Task: estimate the ML-r2SCAN+rVV10 result for amorphous Si67Pt33 oxynitride with 22% N (remark: a learned potential made the glass).
Answer: mass per unit volume 4.4 g/cc

Task: estimate the ML-r2SCAN+rVV10 result for amorphous B80P20 oxide (remark: a learned potential made the glass).
Answer: mass per unit volume 2.1 g/cc